Rough figures, taken from calculations and perturbed at random

At the approximate hybrid DFT (HSE06) level, substitutional chlorine on the tellurium site complexed with a vacant tellurium site in zinc-blende ZnTe (remark: the host may rearrange around Cl_Te–v_Te(+1); the host may rearrange around Cl_Te–v_Te(-1)) shows a charge-state transition level (−1/+1) referenced to the VBM of 1.83 eV.